All values below are estimates from a machine-learned model of what the named method would give, not calculations or measurements. Some random noise has been added.

Going by ML-HSE06, the binding energy (drop in energy from two distant neutral defects to one neutral pair) for N on the Ge sublattice next to a single Ru interstitial in Ge (Fd-3m) should be 2.2 eV.
What does ML-r2SCAN+rVV10 give for the relaxed work of separation (cost per unit area of detaching the film, with the impurity on the more favourable face) of the interface between NiAl(110) and rhombohedral perovskite-type LaAlO3(10-10) containing H at a dose of 4.3e14 cm^-2 (remark: this method failed a lab check: a work of adhesion's change between two substrates)? 0.8 J/m2.
The predicted pair dissociation energy (energy needed to split the neutral pair into isolated neutral defects) for Ga at a site normally held by Zn paired with a single vanadium atom replacing Zn at nearest-neighbour distance in ZnO, using ML-HSE06, is 0.7 eV.
Based on ML-r2SCAN, the bulk-to-interface segregation energy for interstitial Ru at the Mo/Si(110) interface (remark: an idealized interface) is estimated at -3.33 eV.
The predicted neutral binding energy (referenced to the two isolated neutral defects, positive if pairing is favoured) for a defect pair in Ge with Mo at an interstitial site next to substitutional Mo on the Ge site, using ML-HSE06, is 2.15 eV.
